These calculated values have been blurred a little, so none is exact.

Based on approximate r2SCAN+rVV10, the work of separation (WoS) for P6/mmm YSi2(10-11) on top of Pnma SrCO3(101) (remark: this method failed a lab check: work of separation) is estimated at 0.37 J/m2.
If you need the binding energy between a solute atom and a vacancy (positive if favourable) for the Ti–vacancy pair moving on the Mo sublattice in Mo, approximate DFT (r2SCAN) gives -0.10 eV.
Turning to a Σ3(111) GB in Mo with S segregated to the large-volume substitutional site, the approximate r2SCAN (VASP, on a learned potential's structure, cutoff ev: 450, mesh ang: 32, semicore: True) E_seg per defect amounts to -2.67 eV.
Our approximate hybrid DFT (HSE06) estimate of the complex binding energy (neutral pair from neutral constituents, positive means attraction) for the complex formed by F incorporated on the O sublattice and the O vacancy in monoclinic ZrO2 is about 0.9 eV.
With approximate DFT (r2SCAN), the upper bound to the energy barrier for migration in three dimensions for interstitial Br (Br_i) diffusion in tetragonal SnO (P4/nmm, charge state +1) is about 1.90 eV.
When the complex formed by W incorporated on the Hf sublattice and Y incorporated on the Hf sublattice in ordered Hf0.5Zr0.5O2 (Pc, an ordered alloy) (remark: some electrons of W_Hf–Y_Hf(-4) may be the host's own) is treated with approximate hybrid DFT (HSE06), the metastable (4−/3−) CTL above the VBM is 5.22 eV.
The short answer is that the approximate DFT (r2SCAN) strongest segregation energy for Pt in Ag at 450 K is -0.11 eV.
The approximate hybrid DFT (HSE06) value of the energy of partitioning from InP into In0.5Ga0.5As for Sn in place of Ga or In at the interface of In0.5Ga0.5As on InP(001) (1.43×10¹⁴ per cm²) is -0.16 eV.
The CBO (top layer relative to the bottom layer) that approximate r2SCAN+rVV10 with HSE06 band edges assigns to a MoSi2N4/PtTe2 heterobilayer is 0.15 eV.
For the interface of In0.5Al0.25Ga0.25As with InP, coherently strained to (110)-oriented InP, the CBO (second layer relative to the first layer) at the approximate HSE06 with spin–orbit coupling level of theory is 0.2 eV.
With exchange and correlation described by approximate r2SCAN+rVV10 with HSE06 band edges, the CBO (top layer relative to the bottom layer) for a MoSe2/In2Se3-oct heterobilayer is about 0.84 eV.
Property: complex binding energy (neutral pair from neutral constituents, positive means attraction); system: the complex formed by the Ga vacancy and a H interstitial in GaP (remark: v_Ga can rearrange into a lower defect); approximate hybrid DFT (HSE06) value: 3.6 eV.
Approximate DFT (r2SCAN) puts the (+/4+) CTL above the VBM for N on O's site next to Y on Ti's site in anatase TiO2 (I41/amd) (remark: N_O–Y_Ti(+4) has rearranged away from the named sites; N_O–Y_Ti(+4) may not be converged; the host may rearrange around N_O–Y_Ti(+4)) at 1.25 eV.
For the complex formed by Al incorporated on the Si sublattice and a Si antisite on the Hf site in zircon-type HfSiO4 (remark: Al_Si–Si_Hf can rearrange into a lower defect), approximate DFT (r2SCAN) gives the (2−/−) CTL above the VBM as about 5.09 eV.
